Approximate values from a learned model for real and hypothetical materials (not first-principles results)

At the ML-DFT-r2SCAN level, GeNi2Rh2Si (space group Pmc2_1, orthorhombic) shows a predicted band-gap energy of 0.00 eV.